Estimates for ideal, clean interfaces

Calculations on a film of hafnium(10-11) (P63/mmc) on chromium tetraboride (001) (Pnnm) with ML-estimated r2SCAN+rVV10 yield an interface separation energy of 4.54 J/m2.